| Crystal | Symmetry | System | Functional | Remark | (+1/0) donor level above the valence band [eV] |
|---|---|---|---|---|---|
| Mg2SnSiP4 | I-4 | As atom occupying a Sn lattice site (As(Sn)) | ML-r²SCAN with HSE06 band edges | further charges may be stable | 1.61 |
| Sr4Nb2O9 | P2_1/c | N atom occupying an O lattice site (N(O)) | ML-HSE06 | further charges may be stable | 2.11 |
| InAl3Sb4 | P-43m | Sn atom occupying an In lattice site (Sn(In)) | ML-HSE06 | further charges may be stable | 1.41 |
| Ag2Ga2TeSe3 | C2 | Mg on Ag's site | ML-r²SCAN+rVV10 with HSE06 band edges | further charges may be stable | 1.35 |